Learned estimates of DFT results (not first-principles results).

BaGe$_2$O$_4$ (P3, trigonal)
functional: ML-DFT (r2SCAN)
remark: without LO-TO splitting
highest optical phonon frequency at Γ: 825 cm-1

LaAl3Cd3NiI13 (P-1)
functional: ML-r2SCAN+rVV10
estimated E$_{gap}$: 0.67 eV

Na$_4$SrP$_2$ (R$\bar{3}$m, rhombohedral), Sr antisite on the Na site (SrNa)
functional: ML-DD-RSH-CAM
remark: further charges may be stable
E(1+/0) - E$_{VBM}$: 1.98 eV

LaY$_2$AmTi$_2$O$_{10}$ (P222, orthorhombic)
functional: ML-r2SCAN+U+rVV10
estimated E$_{gap}$: 1.01 eV

a-SiO$_2$/a-HfO$_2$ (P oxide layer, 10.9×10¹⁴ cations cm⁻²)
functional: ML-DFT (r2SCAN)
remark: a learned potential made the glass; this method failed a lab check; the HfO2 is largely crystalline
ΔV$_{th}$: -0.478 V

PbCa in contact with a-Al$_2$O$_3$
functional: ML-DFT (r2SCAN)
remark: a learned potential made the glass; this method failed a lab check
effective work function: 3.34 eV

non-crystalline Zr–Hf–La–Si–O (16.9 at.% Zr, 6.9 at.% Hf, 6.5 at.% La, 4.1 at.% Si and 65.6 at.% O)
functional: ML-r2SCAN+rVV10
remark: a learned potential made the glass
energy of formation from the elements: -3.64 eV per atom

VMo3Ga2C2 (P3m1)
functional: ML-r2SCAN, quasi-harmonic to first order
mean linear thermal expansion coefficient at room temperature from r2SCAN: 7.8 10⁻⁶/K

Hg0.4375Cd0.5625S0.8125Te0.1875/Al0.5Ga0.5Sb on InP(001)
functional: ML-HSE06 + spin-orbit coupling
remark: this method failed a lab check
CBM of Al$_{0.5}$Ga$_{0.5}$Sb relative to Hg$_{0.4375}$Cd$_{0.5625}$S$_{0.8125}$Te$_{0.1875}$: 1.20 eV

Ag with Ga in solid solution (500 K)
functional: ML-DFT (r2SCAN)
grain-boundary segregation free energy ΔG$_{seg}$: -0.19 eV

Pt(001)/anatase-structured TiO$_2$(001)
functional: ML-r2SCAN+rVV10 with HSE06 band edges
barrier height Φ$_{Bn}$: 0.73 eV

a-Ti$_{0.6}$Si$_{0.4}$O$_2$/GaN heterojunction
functional: ML-r2SCAN with hybrid band edges
remark: a learned potential made the glass; this method failed a lab check
conduction band offset (Ti$_{0.6}$Si$_{0.4}$O$_2$ relative to GaN): 1.42 eV